Bi12Rh3Nb (0001) (R-3)
functional: ML-DFT (r2SCAN)
specific surface energy: 0.6 J m⁻²

ZrSrF6 (Fm-3m)
functional: ML-DFT (r2SCAN)
estimated electronic band gap: 7.7 eV

SrCOS (Pbcm)
functional: ML-DFT (r2SCAN)
remark: without LO-TO splitting
highest-frequency Γ mode without LO–TO splitting: 1949 1/cm

amorphous Ge40Sb15Si6Se39
functional: ML-r²SCAN+D3
remark: a learned potential made the glass
E_form: -0.1 eV/atom

HgSn2S6 (I-42d)
functional: ML-hybrid DFT (HSE06)
ε∞: 6.2

Ga5Co4Mn (R-3m)
functional: ML-DFT (r2SCAN)
ΔHf: -0.2 eV/atom

C2H6N8O3Pb (P2_1/c)
functional: ML-r²SCAN and HSE06
static relative permittivity: 9

melt-quenched amorphous germanium-arsenic-tellurium-selenium (3 at.% Ge, 8 at.% As, 11 at.% Te and 78 at.% Se)
functional: ML-DFT (r2SCAN)
remark: a learned potential made the glass
dielectric constant κ (static): 12

Si0.21875Ge0.78125/In0.4375Ga0.5625P interface on a (110) GaSb substrate
functional: ML-HSE06 + spin-orbit coupling
remark: this method failed a lab check
barrier height for holes going from the first layer to the second layer: 0.7 eV

CoGa3 on ZnSe(110)
functional: ML-DFT (r2SCAN)
interface energy per unit area: 0.9 J m⁻²

Ni2TiHf2 (P4/mbm)
functional: ML-DFT (r2SCAN)
estimated electronic band gap: 0.0 eV

PtFeC3O7(OH)2·H2O (P2_1/m)
functional: ML-r²SCAN+U
electron effective mass m*: 6 m_e

HfRh3 on CdTe(001)
functional: ML-r²SCAN with HSE06 band edges
remark: this method failed a lab check
n-type barrier height: 0.5 eV

crystalline Ni3Sc deposited on HfO2
functional: ML-DFT (r2SCAN)
remark: a learned potential made the glass; this method failed a lab check
effective work function: 4.0 eV

Pr2O2Te (I4/mmm)
functional: ML-hybrid DFT (HSE06)
ε∞: 6.0

SnBe4GeO8 (R-3), neutral V_{O}, O-rich limit
functional: ML-DFT (r2SCAN)
energy of formation: 5.0 eV

Zr3Sr deposited on ZrO2
functional: ML-DFT (r2SCAN)
remark: a learned potential made the glass; this method failed a lab check
effective work function: 3.5 eV

CaZr(CO3)2 (R-3)
functional: ML-DFT (r2SCAN)
hole effective mass: 4 m_e

Rh2Fe3 (110) (C2/m)
functional: ML-DFT (r2SCAN)
specific surface energy: 2.4 J m⁻²

Pd2GaAl5Mg3Se (P6_3/mmc)
functional: ML-DFT (r2SCAN)
estimated electronic band gap: 0.0 eV

GaCdAsS (I2_12_12_1), at a temperature of 300 K
functional: ML-r²SCAN+rVV10
isotopically pure κph: 9 W/m-K

WMoS6 (101) (P1)
functional: ML-DFT (r2SCAN)
ionization potential: 5.6 eV

Pt8ScSb2 (C2/m)
functional: ML-DFT (r2SCAN)
shear elastic modulus: 49 GPa

melt-quenched amorphous Si24.9La9.1Y1.1O65
functional: ML-DFT (r2SCAN)
remark: a learned potential made the glass
estimated gap with tail states: 4.5 eV

Os2Sn4Al9Hf3 (P6_3mc)
functional: ML-DFT (r2SCAN)
estimated electronic band gap: 0.0 eV

Sr13Nb14O42 (P-1), (01-1) surface
functional: ML-DFT (r2SCAN)
specific surface energy: 1.4 J m⁻²

SrLaCu3 (Cmcm), (010) surface
functional: ML-DFT (r2SCAN)
work function φ: 2.5 eV

Tm5Sb2O6F9 (C2/c)
functional: ML-DFT (r2SCAN)
hole effective mass: 3 m_e

amorphous Sn92Zr5In3 oxide
functional: ML-r²SCAN+rVV10
remark: a learned potential made the glass
dens.: 6.5 g/cm³

Fr2LiAl3Br9F3 (P212121), Ag on Li's site, in the growth that favours it most
functional: ML-r²SCAN with HSE06 band edges
remark: further charges may be stable
formation energy with the Fermi level at midgap: 0.1 eV

Sr4Co9GeIr2O23 (I4/m)
functional: ML-r²SCAN+U
estimated electronic band gap: 0.3 eV

amorphous SiO2/HfO2 stack with an oxide layer whose cations are 75% cesium and 25% lanthanum
functional: ML-DFT (r2SCAN)
remark: a learned potential made the glass; this method failed a lab check; the HfO2 is largely crystalline
ΔVT: -1.87 V